formula; functional; remark; work of separation (WoS) [J/m^2]
film of rhombohedral Sb(0001) on cubic CoSi2(111); ML-r2SCAN+rVV10; this method failed a lab check; 0.96
film of rhombohedral Ni3S2(10-11) on cubic CaO(100); ML-r2SCAN+rVV10; this method failed a lab check; 0.78
film of rhombohedral CdCN2(01-12) on orthorhombic Ag3Sn(100); ML-r2SCAN+rVV10; this method failed a lab check; 0.75
film of cubic Fe(110) on rhombohedral Ge4As2Te7(0001); ML-r2SCAN+rVV10; this method failed a lab check; 1.79